Surrogate-model predictions

orthorhombic sodium tetrafluoroaluminate (010) on an orthorhombic barium iodide (101) substrate / ML-predicted r2SCAN+rVV10 / work of separation 0.3 J/m²
hcp erbium(101̄0) on an orthorhombic Rb₂PtS₂(001) substrate / ML-predicted r2SCAN+rVV10 (remark: this method failed a lab check: work of separation) / work of separation 0.6 J/m²
MoSi2-type TaNi₂(001) on a cubic gallium phosphide (110) substrate / ML-predicted r2SCAN+rVV10 (remark: this method failed a lab check: work of separation) / work of separation 3.2 J/m²
antiperovskite Ti₃InN(111) on a WC-type molybdenum phosphide (101̄1) substrate / ML-predicted r2SCAN+rVV10 / work of separation 4 J/m²
cubic ruthenium aluminide (111) on a hexagonal zirconium(0001) substrate / ML-predicted r2SCAN+rVV10 / work of separation 5.4 J/m²
β-Mn-type Mo₃Al₂C(100) on a C40 tantalum digermanide (101̄0) substrate / ML-predicted r2SCAN+rVV10 / work of separation 3.5 J/m²
C15 HfMo₂(111) on a rhombohedral nickel(II) sulfide (112̄0) substrate / ML-predicted r2SCAN+rVV10 / work of separation 4.1 J/m²
pyrite-type palladium diarsenide (110) on a cubic yttrium monoselenide (100) substrate / ML-predicted r2SCAN+rVV10 / work of separation 1.6 J/m²
film of palladium(001) on anti-CdI2-structured tantalum hemicarbide (011̄1) / ML-predicted r2SCAN+rVV10 (remark: this method has passed no lab check, and failed one on pairs that react) / work of separation 4.3 J/m²
cubic TmMg(100) on a cubic MgPd(111) substrate / ML-predicted r2SCAN+rVV10 / work of separation 3.2 J/m²
cubic gallium antimonide (100) on a tetragonal silver aluminum selenide (101) substrate / ML-predicted r2SCAN+rVV10 / work of separation 0.7 J/m²
γ′-Cu₃Al(001) on a C40 tantalum digermanide (0001) substrate / ML-predicted r2SCAN+rVV10 / work of separation 3.1 J/m²
Pnma MoGe2(001) on I41/amd GdVO4(110) / ML-predicted r2SCAN+rVV10 (remark: this method failed a lab check: work of separation) / work of separation 1.2 J/m²
orthorhombic Ba₃P₄(110) on a half-Heusler niobium iron antimonide (100) substrate / ML-predicted r2SCAN+rVV10 / work of separation 2 J/m²
tetragonal Ba₂HfS₄(001) on an indium monoselenide (0001) (P6₃/mmc) substrate / ML-predicted r2SCAN+rVV10 / work of separation 0.3 J/m²
hexagonal beryllium(0001) on a cubic Cu₃Au(111) substrate / ML-predicted r2SCAN+rVV10 / work of separation 3.2 J/m²